crystal, functional, remark, result
amorphous Si0.84Ti0.16OxNy (N/(N+O) = 0.6), ML-r2SCAN+rVV10, a learned potential made the glass, E-modulus 170 GPa
HfO2 with a crystalline Zr3WC4 overlayer, ML-r2SCAN, a learned potential made the glass; this method failed a lab check, effective workfunction Φ_eff 4.03 eV